{"compound": "Mg3MnV3Cr3", "space_group": "P21/m", "system": "(001) surface", "method": "ML-RPBE", "chlorine adsorption energy calculated with the RPBE functional [eV]": -1.7}
{"compound": "Co2VSi", "space_group": "Fm-3m", "system": "(110) surface", "method": "an ML model of the study of adsorption in HSE06+D4 (starting from r2SCAN's structures)", "NH₃ adsorption energy (HSE06+D4) [eV]": -1.3}
{"compound": "BaSnO4", "space_group": "P-1", "system": "(1-21) surface", "method": "an ML model of the study of adsorption in HSE06 (starting from r2SCAN's structures)", "OH adsorption energy (HSE06) [eV]": 1.1}
{"compound": "Al₆RhCo₅ (331) surface", "space_group": "Cmmm", "method": "an ML model of the study of adsorption in HSE06 (starting from r2SCAN's structures)", "energy of oxygen adsorption with the Heyd–Scuseria–Ernzerhof (HSE06) functional [eV]": -0.7}
{"compound": "Sc₃ZrMg₁₂C₂ (310) surface", "space_group": "I4mm", "method": "an ML model of the study of adsorption in HSE06 (starting from r2SCAN's structures)", "energy of nitrogen adsorption with the Heyd–Scuseria–Ernzerhof (HSE06) functional [eV]": -2.1}
{"compound": "Ti₂Sc₂N₃ (111̄) surface", "space_group": "C2/m", "method": "ML-RPBE", "hydrogen adsorption energy calculated with the RPBE functional [eV]": -1.0}
{"compound": "YCo3Ge2", "space_group": "P6/mmm", "system": "(30-31) surface", "method": "ML-RPBE", "hydrogen adsorption energy calculated with the RPBE functional [eV]": -0.8}
{"compound": "Cu₁₅Ga₂AlMg₆ (114) surface", "space_group": "I4/mmm", "method": "ML-r²SCAN", "OH adsorption energy (r2SCAN) [eV]": -1.3}